Estimates from a network trained on simulations for possibly hypothetical materials (not first-principles results).

ML-HSE run on In₃YLa₂S₉ in Ibam finished: optical permittivity ε_opt = 6.01
ML-HSE run on MgSiP₂O₈ in P1 finished: optical permittivity ε_opt = 2.45
ML-r²SCAN run on Mg₃SeS₂ in C2/c finished: ε_∞ (r2SCAN) = 5.25
ML-HSE run on Sr2In2O2Se3 in C2/m finished: optical permittivity ε_opt = 5.48
ML-HSE run on CsK5F6 in C2/m finished: optical permittivity ε_opt = 1.96
ML-r2SCANh run on Pb₂IrF₈ in C2/m finished: optical permittivity ε_opt = 2.91
ML-r²SCAN run on BPH₄ in P3₁ finished: optical permittivity ε_opt = 2.64
ML-r2SCAN and HSE06 run on Ba3Pt3(PO4)4 in P21/c finished: optical permittivity ε_opt = 3.18
ML-r²SCAN run on SnSr₂S₄ in P2 finished: ε_∞ (r2SCAN) = 4.92
ML-r²SCAN run on TaCa₂Na₃O₆ in Fddd finished: optical permittivity ε_opt = 3.27
ML-r2SCANh run on Ga₁₅MnY₁₆O₄₈ in I422 finished: optical permittivity ε_opt = 3.94
ML-HSE run on FeMgF₅ in R3 finished: optical permittivity ε_opt = 2.18
ML-HSE run on NiMnF4 in I41md finished: optical permittivity ε_opt = 2.36
ML-r²SCAN run on ThBa₂Te₄ in Pbam finished: ε_∞ (r2SCAN) = 6.52
ML-r²SCAN run on La₃LiSiS₇ in C2/m finished: ε_∞ (r2SCAN) = 5.98
ML-r²SCAN run on BiNdO₃ in R3̄ finished: optical permittivity ε_opt = 4.79
ML-r2SCAN+U and HSE06 run on TiMnBi₂O₆ in P2₁/c finished: optical permittivity ε_opt = 6.18
ML-r²SCAN run on MgPtO3 in R-3c finished: ε_∞ (r2SCAN) = 7.32
ML-r²SCAN run on W₆Ir₂Zn₃Li₄O₂₄ in P2₁ finished: optical permittivity ε_opt = 5.81
ML-r²SCAN run on Ba24GaTe4H35Br8 in P21 finished: optical permittivity ε_opt = 3.93
ML-r2SCAN and HSE06 run on cupric molybdate (CuMoO₄) in Pnma finished: optical permittivity ε_opt = 4.12
ML-r2SCAN+U and HSE06 run on Zn₁₂Ni₁₂GePd₃S₈O₂₄ in P1 finished: optical permittivity ε_opt = 5.32
ML-r²SCAN run on Ti₁₆MgHg₇Se₄₀ in Fmm2 finished: ε_∞ (r2SCAN) = 12.7
ML-r²SCAN run on Ag₄Ti₂Ta₈Sr₃O₂₉ in P2₁/c finished: optical permittivity ε_opt = 5.32